Estimates, from a fitted model

# ML-estimated bulk modulus [GPa]
Fm-3m CoCuPtAu: 190
NaMgZn2F7 (Fd-3m, #227): 77
MgBi2F8: 59
BaIn3S19Y9: 71
Bi7PbBrO11: 50
Na4ZnPClO4: 47
Ni2Mo3O: 290
Ti2AlC0.8N0.2: 150